Machine-learning estimates, not calculations

Compound & Method & Remark & Interfacial work of separation [J m⁻²] \\
\hline
tetragonal Ba$_{2}$Nb$_{5}$O$_{9}$ (001) on trigonal Te (10$\bar{1}$0) & ML-predicted r²SCAN+rVV10 & this method failed a lab check: work of separation & 0.94 \\